niobium palladium arsenide NbPdAs2 (space group #62), (001) face
functional: ML-DFT (r2SCAN)
electron work function: 4.91 eV

vanadium platinum germanide V6PtGe (space group #200), (110) face
functional: ML-r²SCAN+rVV10
electron work function: 4.15 eV